The ML-estimated band gap of Hf₃Ca₇RbO₁₂F₃ (room temperature) is 5.70 eV.